ML-DFT (r2SCAN) predicts that a single chromium impurity atom in A15 tungsten has a heat of solution from its element of 0.40 eV.

ML-DFT (r2SCAN) gives a single silver impurity atom in gold (space group Fm3̄m) a heat of solution from its element of -0.20 eV.

ML-DFT (r2SCAN) predicts that a single aluminum impurity atom in bcc tantalum has a heat of solution from its element of -0.41 eV.

ML-DFT (r2SCAN) gives a single vanadium impurity atom in lanthanum (space group Fm3̄m) a heat of solution from its element of 1.08 eV.

ML-DFT (r2SCAN) predicts that a dilute Ge solute in In (space group I4/mmm) has a heat of solution from its element of 0.75 eV.

ML-DFT (r2SCAN) gives a single scandium impurity atom in chromium (space group Im3̄m) a heat of solution from its element of 1.50 eV.